## a-S-Ge-Te-Si-Ga (25 at.% Ge, 25 at.% Te, 18 at.% Si and 5 at.% Ga, balance S)
an ML model of a learned potential results
density: 3.7 g/cm³

## a-Al21.5Si13.8Sc3.6Ti1.6O41.7N17.9
an ML model of a learned potential results
density: 2.9 g/cm³

## tetragonal Ga4SiSb2Se (space group No. 121), (101) face, from the bulk band edges
ML-HSE06 results
ionization potential: 4.9 eV

## orthorhombic In4ZnAs4S (space group No. 44), temperature: 300
ML-r2SCAN results
mean lattice thermal conductivity with one isotope of each element at 300 K by the Boltzmann equation in r2SCAN: 12 W/(m K)

## monoclinic TiLaSbS6 (space group No. 14)
ML-r²SCAN+rVV10 results
mean electron effective mass: 1.6 electron masses

## Cu3Au(111) on SrF2(110) (fluorite structure)
ML-r²SCAN+rVV10 with HSE06 band edges results
electron barrier: 4.2 eV

## Ti/ZrO2 interface
ML-r2SCAN results
remark: a learned potential made the glass; this method failed a lab check
effective work function: 3.7 eV

## amorphous tin gallium indium zinc oxide (Sn0.36Ga0.28In0.24Zn0.12O1.62)
ML-r²SCAN+rVV10 results
remark: a learned potential made the glass
Young's modulus: 118 GPa